Surrogate-model predictions

| crystal | method | work of separation (WoS) [J m-2] |
|---|---|---|
| Na(111) (Im-3m)/CuAl(001) (C2/m) | ML-r²SCAN+rVV10 | 1.46 |
| P6/mmm TiB2(10-11) on Pnma IrSi(010) | ML-r²SCAN+rVV10 | 3.67 |